At the ML-r2SCAN level, a-SiO2/a-HfO2 (oxide layer: 75% Rb + 25% Pb) (remark: a learned potential made the glass; this method failed a lab check; the HfO2 is largely crystalline) shows a ΔV_th of -1.83 V.
According to ML-r2SCAN, a-SiO2/a-HfO2 (oxide layer: 75% Nd + 25% Nb) (remark: a learned potential made the glass; this method failed a lab check; the HfO2 is largely crystalline) has a ΔV_th of -0.43 V.
According to ML-r2SCAN, a-SiO2/a-HfO2 (oxide layer: 75% Dy + 25% Yb) (remark: a learned potential made the glass; this method failed a lab check; the HfO2 is largely crystalline) has a ΔV_th of -0.37 V.
According to ML-r2SCAN, amorphous SiO2/HfO2 with an oxide layer of 75% W and 25% Sr (remark: a learned potential made the glass; this method failed a lab check; the HfO2 is largely crystalline) has a ΔV_th of -0.50 V.
At the ML-r2SCAN level, a-SiO2/a-HfO2 (oxide layer: 75% Li + 25% Ti) (remark: a learned potential made the glass; this method failed a lab check; the HfO2 is largely crystalline) shows a ΔV_th of -0.78 V.
According to ML-r2SCAN, a-SiO2/a-HfO2 (oxide layer: 50% Nb + 50% Tb) (remark: a learned potential made the glass; this method failed a lab check; the HfO2 is largely crystalline) has a ΔV_th of -0.19 V.
According to ML-r2SCAN, amorphous SiO2/HfO2 with an oxide layer of 50% Ag and 50% Y (remark: a learned potential made the glass; this method failed a lab check; the HfO2 is largely crystalline) has a ΔV_th of -0.86 V.
At the ML-r2SCAN level, a-SiO2/a-HfO2 (oxide layer: 50% Lu + 50% Th) (remark: a learned potential made the glass; this method failed a lab check; the HfO2 is largely crystalline) shows a ΔV_th of -0.29 V.